# Values estimated by a neural network

When amorphous SiO2/HfO2 with an oxide layer of 50% Sr and 50% Nb is calculated with ML-r2SCAN (remark: a learned potential made the glass; this method failed a lab check; the HfO2 is largely crystalline), the shift in threshold voltage is -0.661 V.
When the a-SiO2/a-HfO2 heterostructure with a ternary oxide interlayer of 50 cation% Mo and 50 cation% Lu at a cation sheet density of 10.9×10¹⁴ cm⁻² is calculated with ML-r2SCAN (remark: a learned potential made the glass; this method failed a lab check; the HfO2 is largely crystalline), the shift in threshold voltage is -0.114 V.